## amorphous As25Sn6Te56Se13
ML-r2SCAN results
remark: a learned potential made the glass
static dielectric constant: 27.8

## a-AlMgTiOx (Al:Mg:Ti = 84:10:6)
ML-r2SCAN results
remark: a learned potential made the glass
static dielectric constant: 9.3